A fitted model's guesses for real and hypothetical materials (not first-principles results)

When the (110) surface of triclinic BeGe$_2$O$_5$ (#2) is calculated with ML-r²SCAN, the surface energy is 0.92 J/m².

When the (101) surface of tetragonal ErMg$_2$Ge$_2$ (#139) is calculated with ML-r²SCAN, the surface energy is 0.89 J/m².

We ran ML-r²SCAN on rhombohedral Fe$_2$Ge$_2$Pd$_4$Pt$_8$Rh (#160) and found that its formation energy is -0.25 eV per atom.

We ran ML-HSE06 + SOC on Hg0.6875Cd0.3125Te/Cd0.75Mg0.25Te on CdTe(110) (remark: this method failed a lab check) and found that its electron barrier from the first layer into the second is 1.04 eV.

When I4mm Pb2ZrTiO6(110) [perovskite (100)] on P42/mnm SnO2(100) is calculated with ML-r2SCAN+rVV10 (remark: this method failed a lab check), the work of separation is 1.51 J/m².

We ran ML-r²SCAN on amorphous SiO$_2$/HfO$_2$ with a mixed-oxide dipole layer (75% Sn, 25% Ac) (remark: a learned potential made the glass; this method failed a lab check; the HfO2 is largely crystalline) and found that its threshold shift is -0.219 V.

When cubic Sc$_3$GaN (#221) is calculated with ML-r²SCAN, the shear modulus is 97 GPa.

We ran ML-r²SCAN on PdTi on amorphous Al2O3 with 4.5 O/nm² between them (remark: a learned potential made the glass) and found that its unrelaxed work of separation is 2.95 J/m².

We ran ML-r2SCAN+rVV10 with HSE06 band edges on monolayer TiS3 on ZrSiS (remark: this method failed a lab check) and found that its electron barrier is 0.33 eV.

When a film of SnSe(010) (Cmcm) on Si(110) is calculated with ML-r2SCAN+rVV10 with HSE06 band edges, the valence offset (film less substrate) is 0.24 eV.

We ran ML-PBEsol on monoclinic BaLa$_4$Au$_5$ (#8) and found that its resistivity at 300 K is 76 μΩ cm.

We ran ML-r²SCAN on KNa2AgF6 (I4/mcm) and found that its mean electron effective mass is 7.4 electron masses.

We ran ML-r²SCAN on cubic Co$_3$Sn$_7$ (#229) and found that its plasma frequency is 2.62 eV.

We ran ML-r2SCAN+rVV10 on monoclinic NaLiAsSnIn$_6$ (#11) and found that its bulk modulus is 36.8 GPa.

When the interface between Tl$_3$Ba and a-SiO$_2$ is calculated with ML-r²SCAN (remark: a learned potential made the glass; this method failed a lab check), the effective work function is 3.07 eV.

When amorphous gallium-selenium-sulfur (16 at.% Ga, 47 at.% Se and 37 at.% S) is calculated with ML-r2SCAN+rVV10 (remark: a learned potential made the glass), the formation energy is -0.16 eV/atom.

When amorphous Ta$_{23.7}$Ba$_4$Ge$_{3.1}$O$_{69.3}$ is calculated with ML-r²SCAN (remark: a learned potential made the glass), the static dielectric constant is 16.9.

When triclinic C$_{16}$H$_{15}$AgClN$_3$ (#2) is calculated with ML-r2SCAN and r2SCAN+rVV10, the static dielectric constant is 4.28.

When tetragonal In$_3$Ga$_4$Al$_5$As$_{12}$ (#82) is calculated with ML-r²SCAN, the predicted band gap is 1.32 eV.

When the interface between AgCd and a-ZrO$_2$ is calculated with ML-r²SCAN (remark: a learned potential made the glass), the unrelaxed work of separation is 0.55 J/m².

We ran ML-r²SCAN on amorphous aluminum-germanium (47 at.% Al and 53 at.% Ge) (remark: a learned potential made the glass) and found that its formation energy is 0.09 eV/atom.

We ran ML-r2SCAN+rVV10 on Rh(001) bonded to rock salt-type MgO(001) (remark: this method failed a lab check) and found that its work of separation is 1.10 J/m².

When tetragonal MgIn$_2$TeS$_3$ (#76) is calculated with ML-r2SCAN+rVV10, the formation energy is -0.91 eV per atom.

We ran ML-r²SCAN on orthorhombic Gd$_3$WB$_7$ (#63) and found that its plasma frequency is 1.63 eV.

When monoclinic MgMn$_2$Ge$_4$O$_{12}$ (#5) is calculated with ML-r2SCAN+U, the hole mass is 4.5 m_e.

We ran ML-r²SCAN on the Sn–Sb antisite pair in monoclinic Pt$_2$SnSb$_3$ (#4) (charge: 0) and found that its energy to exchange two nearby atoms is 0.29 eV.

We ran ML-HSE06 on the (311) surface of cubic Co$_3$MnTe$_4$ (#215) (from the bulk band edges) and found that its ionization potential is 5.50 eV.

When substitutional Li on the Zn site in tetragonal MgZnSn$_2$As$_4$ (#82) is calculated with ML-DD-RSH-CAM (remark: further charges may be stable), the transition level above valence band (0/-1) is 0.00 eV.

We ran ML-PBEsol on rhombohedral Ti$_{10}$NbFe$_6$RuRh$_6$ (#160) and found that its resistivity at 300 K is 24.1 μΩ cm.

We ran ML-r²SCAN on a dilute Al impurity in tetragonal Te (tellurium) (#141) and found that its heat of solution from its element is -0.79 eV.

We ran ML-r2SCAN+rVV10 with HSE06 band edges on monolayer WSe2 on RhTe2 (remark: this method failed a lab check) and found that its electron barrier is 1.26 eV.

We ran ML-r2SCAN+rVV10 on RuAl(110) on Sb2O3(100) (valentinite structure) (remark: this method failed a lab check) and found that its work of separation is 0.82 J/m².